Properties predicted by machine learning for real and hypothetical materials (not simulated directly):

ML-r2SCAN+rVV10 run on orthorhombic EuBeF₄ (No. 62) finished: estimated fundamental gap including spin–orbit effects = 0.82 eV
ML-r²SCAN run on trigonal Ba₃Ca₃GaPd₂ (No. 162) finished: speed of longitudinal sound waves = 2.84 km/s
ML-r²SCAN run on monoclinic K₂VO₂(SbO₄) (No. 14) finished: vibrational contribution to the free energy at 600 K = -79 meV atom⁻¹
ML-r2SCAN with spin–orbit coupling run on Na2Cr2O7 (P-1) finished: spin-splitting energy ΔE (VB) = 0.00 meV